ML-r²SCAN gives Ra2Ti3PbF18 (P63/mmc, no. 194) a hole mass of 7.1 m_e.